{"formula": "IrAs (11-22)", "sg": "#187", "xc": "ML-r²SCAN", "work function [eV]": 4.92}
{"formula": "Ni₃MgSr₂As₄ (001)", "sg": "#115", "xc": "ML-r²SCAN", "work function [eV]": 2.72}